Machine-learning estimates, not calculations

formula, space group, case, theory, binding energy (positive if they attract) (Fermi level at mid-gap) [eV]
α-Al2O3, R-3c, single Zr atom replacing Al and the Sn-on-Al substitution side by side, surrogate HSE06, -0.39